Machine-learning estimates, not calculations

With ML-r2SCAN+rVV10, we obtain for NaCl-type KI(110) with a pyroxene-type BiGaO3(001) overlayer a work of interfacial separation of 0.39 J m-2. With ML-r2SCAN+rVV10, we obtain for P63/mmc Pm(0001) on P21/m TaSe3(10-1) a work of interfacial separation of 2.56 J m-2. With ML-r2SCAN+rVV10, we obtain for monoclinic Al2Ge2O7(11-1) with a B35 CoSn(20-21) overlayer (remark: this method failed a lab check: work of separation) a work of interfacial separation of 1.04 J m-2. Calculations on CuAu-type NbIr(100) with an α-Ti2Se(100) overlayer with ML-r2SCAN+rVV10 yield a work of interfacial separation of 4.26 J m-2. Calculations on cubic SnTe(100) with a tetragonal Bi2OS2(001) overlayer with ML-r2SCAN+rVV10 yield a work of interfacial separation of 0.36 J m-2. Calculations on hexagonal Pt2Ge(10-11) with a γ-Ni(111) overlayer with ML-r2SCAN+rVV10 yield a work of interfacial separation of 3.43 J m-2. Calculations on tetragonal NbTe4(100) with a cubic TaC(100) overlayer with ML-r2SCAN+rVV10 yield a work of interfacial separation of 0.77 J m-2. Calculations on tetragonal HgCdTe2(112) [zincblende (110)] with a cubic HfRu(110) overlayer with ML-r2SCAN+rVV10 (remark: this method failed a lab check: work of separation) yield a work of interfacial separation of 2.08 J m-2. With ML-r2SCAN+rVV10, we obtain for C2/m Nb6C5(110) on I41/amd TiO2(101) (remark: this method failed a lab check: work of separation) a work of interfacial separation of 2.13 J m-2. Calculations on rhombohedral Al4C3(0001) with a rhombohedral Bi(0001) overlayer with ML-r2SCAN+rVV10 (remark: this method failed a lab check: work of separation) yield a work of interfacial separation of 0.44 J m-2. With ML-r2SCAN+rVV10, we obtain for trigonal MgAl2C2(0001) with a NaCl-type TbAs(100) overlayer (remark: this method failed a lab check: work of separation) a work of interfacial separation of 1.02 J m-2. With ML-r2SCAN+rVV10, we obtain for tetragonal Rb2HgO2(001) with a hexagonal SrAs(10-10) overlayer a work of interfacial separation of 0.39 J m-2. Calculations on cubic LuMg(100) with a rhombohedral Ni3Se2(10-11) overlayer with ML-r2SCAN+rVV10 yield a work of interfacial separation of 2.89 J m-2. With ML-r2SCAN+rVV10, we obtain for cubic MgPd(110) with a hexagonal Sr(10-10) overlayer a work of interfacial separation of 1.47 J m-2. With ML-r2SCAN+rVV10, we obtain for Cmcm ScGe(010) on R-3m RbYS2(10-14) (remark: this method failed a lab check: work of separation) a work of interfacial separation of 0.94 J m-2. Calculations on Ni(111) on Pd2Si(11−21) (Fe2P structure) with ML-r2SCAN+rVV10 (remark: this method has passed no lab check, and failed one on pairs that react) yield a work of separation (WoS) of 3.61 J m-2. Calculations on tetragonal Ba2HfS4(001) with a cubic Mg2Sn(110) overlayer with ML-r2SCAN+rVV10 yield a work of interfacial separation of 0.63 J m-2. Calculations on L12 Ni3Si(111) with a hexagonal Pt2B(0001) overlayer with ML-r2SCAN+rVV10 yield a work of interfacial separation of 3.71 J m-2. With ML-r2SCAN+rVV10, we obtain for Pnma SrNbO3(010) on Fd-3m C(100) (remark: this method failed a lab check: work of separation) a work of interfacial separation of 4.01 J m-2. With ML-r2SCAN+rVV10, we obtain for orthorhombic V3B4(110) with a cubic Fe(100) overlayer a work of interfacial separation of 4.18 J m-2. With ML-r2SCAN+rVV10, we obtain for hexagonal WN(10-10) with a cubic Sc3InN(110) overlayer a work of interfacial separation of 2.6 J m-2. With ML-r2SCAN+rVV10, we obtain for tetragonal TlInTe2(110) with a tetragonal CuInSe2(110) overlayer a work of interfacial separation of 0.79 J m-2. With ML-r2SCAN+rVV10, we obtain for orthorhombic SrCaSn(100) with a cubic Sc3InN(100) overlayer (remark: this method failed a lab check: work of separation) a work of interfacial separation of 0.96 J m-2. Calculations on trigonal MgBr2(0001) with a face-centered cubic Al(110) overlayer with ML-r2SCAN+rVV10 (remark: this method failed a lab check: work of separation) yield a work of interfacial separation of 0.24 J m-2.